# Output of a DFT surrogate for possibly hypothetical materials (not simulated directly)

With ML-r2SCAN+rVV10, we obtain for HfTi₄Te₈ [#21] a shear elastic modulus of 31.7 GPa.